Estimated by a model fitted to DFT

| compound | theory | remark | separation work [J/m2] |
|---|---|---|---|
| Cs(100) [Im-3m] grown on NbN(100) [Fm-3m] | surrogate r²SCAN+rVV10 | - | 0.56 |
| HfH2(101) [I4/mmm] grown on Bi2O2Se(112) [I4/mmm] | surrogate r²SCAN+rVV10 | this method failed a lab check: work of separation | 1.34 |